Formula & Symmetry & Method & Im ε_inter at ħω = 1 eV \\
\hline
Pd3V & Pm-3m, no. 221 & ML-r²SCAN & 45.7 \\
ZrGaSi4B2 & P4mm, no. 99 & ML-r²SCAN & 25.9 \\